Estimates, from a fitted model

# ML-estimated bandgap [eV]
YVSe2S8 1.4
Br6PtRb2 (P4/mnc, No. 128) 1.8
Tl3Ta0.96Nb0.04S4 2.2
BaFBiSe2 0.9
Cs3CrTe3 (C2/c, No. 15) 1.4
Cs2SrSiSe5 2.7
Na8Cd3Ge3CoSe14 2.1
BaYCuS3 2.4
AsSO 3.0
Na3Se0.98S0.02H 3.4
Al2PbS4 2.8
Cu3Te2I2O6 2.3
Fm-3m Tl0.15Cs2.85PrCl6 5.7
RbV(KS2)2 2.3
Na3VSe3O 1.7
Ba1.26Eu0.001ClI0.739 2.2
CrRu2I2O11 1.2
Ti2AgSbS10 1.3
Ca2ZrPb2O7 2.6
Os0.6W0.4I3 0.8
GaTe0.7Se0.3 1.6
Er2TeO5 3.9
Ti0.1V1.9O5 2.1
tellurium disulfide 1.8